Estimates, from a fitted model

# ML-estimated formation energy [eV atom⁻¹]; ML-estimated characteristic Debye temperature [K]; ML-estimated volume per atom [Å³]; ML-estimated thermal conductivity κ [W/(m K)]
La₆Mo₁₀O₃₉, -2.58 307 15.53 2.1
In₂Si₂S₇, -0.79 252 23.0 1.6
YP2, -1.18 408 20.0 3.5
Ni₆Al₅Ge, -0.58 437 12.03 46
Mg₃Se₄ (C2/m), -1.20 271 23.0 1.3
Rh₂Ga₈Se, -0.43 278 17.71 4.6
SmBrTe, -1.85 163 33.8 1.2
CsIF2, -1.98 137 26.2 0.69